Task: estimate the ML model of the study of adsorption in HSE06 (starting from r2SCAN's structures) result for the (10-11) facet of hexagonal Fe3Hf4 (P6/mmm, hexagonal).
Answer: F adsorption energy (HSE06) -2.61 eV

Q: What does an ML model of the study of adsorption in HSE06 (starting from r2SCAN's structures) give for the (110) facet of tetragonal Al3B (I-4, tetragonal)?
A: The CO adsorption energy (HSE06) is -0.91 eV.

Q: What does ML-RPBE give for the (114) surface of Ca2Pd4CuSb3 (P-4m2)?
A: The ΔE_N (RPBE) is 0.99 eV.

Task: estimate the ML model of the study of adsorption in HSE06+D4 (starting from r2SCAN's structures) result for the (101) facet of orthorhombic B2LaRu2 (Fddd, orthorhombic).
Answer: hydrogen adsorption energy E_ads at the HSE06-D4 level -1.08 eV